Neural-network predictions for materials that may not exist (not simulated directly)

compound; symmetry; theory; interband imaginary permittivity ε″ at 5 eV
Ca5YCu6; Cmmm; ML-DFT-r2SCAN; 4.5
ScPt₂P₃; C2/m; ML-DFT-r2SCAN; 10